Estimated by a model fitted to DFT

Interstitial Be paired with a N vacancy in hexagonal gallium nitride was studied in ML-HSE06 hybrid DFT (remark: shallow levels aren't counted), where its E_CBM - E(+3/+1) equals 1.64 eV. Within ML-estimated HSE06 hybrid DFT, a F-on-O substitution paired with a Ca-on-Mg substitution in periclase (magnesium oxide) (remark: shallow levels aren't counted) is found to have an E_CBM - E(+1/−1) of 0.07 eV. Within ML-predicted HSE06 hybrid DFT, Be on Si's site next to Hf on Si's site in alpha-quartz SiO2 [P3221] (remark: shallow levels aren't counted) is found to have an E_CBM - E(0/−1) of 5.11 eV. Within estimated HSE06 hybrid DFT, a W-on-Hf substitution paired with an I-on-O substitution in monoclinic hafnia [#14] (remark: shallow levels aren't counted) is found to have an E_CBM - E(+1/0) of 1.5 eV.